Machine-learning estimates, not calculations

- tetragonal ZrSiS (001)/orthorhombic Y₃GaO₆ (110): ML-predicted r2SCAN+rVV10 (remark: this method failed a lab check: work of separation) work of separation (WoS) 0.7 J/m2
- tetragonal Ni₃P (110)/NaTl-type LiGa (110): ML-predicted r2SCAN+rVV10 work of separation (WoS) 2.2 J/m2
- hexagonal WN (0001)/tetragonal MoO₂ (001): ML-predicted r2SCAN+rVV10 work of separation (WoS) 3.7 J/m2
- TaN (10-10) [P-62m]/cubic MgPd (111): ML-predicted r2SCAN+rVV10 work of separation (WoS) 3.3 J/m2
- P-6m2 WC(11-20) on Fd-3m LaNi2(111): ML-predicted r2SCAN+rVV10 work of separation (WoS) 3.6 J/m2
- fluorite-type DyH₂ (111)/cubic C (100): ML-predicted r2SCAN+rVV10 (remark: this method failed a lab check: work of separation) work of separation (WoS) 3.8 J/m2
- hexagonal TaB₂ (10-11)/α-Ti₃SiC₂ (0001): ML-predicted r2SCAN+rVV10 work of separation (WoS) 4.6 J/m2
- Cmcm ZrGe2(001) on Fm-3m Ag(110): ML-predicted r2SCAN+rVV10 work of separation (WoS) 1.7 J/m2
- Pm-3m YMg(100) on P4/mmm NbRu(110): ML-predicted r2SCAN+rVV10 work of separation (WoS) 3 J/m2
- tetragonal AgTcO₄ (112)/rock-salt MgO (100): ML-predicted r2SCAN+rVV10 work of separation (WoS) 0.6 J/m2
- cubic AuZn (100)/cubic RbHgF₃ (110): ML-predicted r2SCAN+rVV10 (remark: this method failed a lab check: work of separation) work of separation (WoS) 2.1 J/m2
- Ce(111) on ZnAl2O4(001) (spinel structure): ML-predicted r2SCAN+rVV10 (remark: this method failed a lab check: a work of adhesion's change between two substrates) interfacial cleavage energy 1.9 J/m2